# Output of a DFT surrogate for materials that may not exist (not calculations)

ML-r2SCAN meta-GGA predicts that the (112) surface of calcium hafnium oxide Ca2Hf7O16 (space group Cmme) has an ionization potential (IP) of 6.56 eV.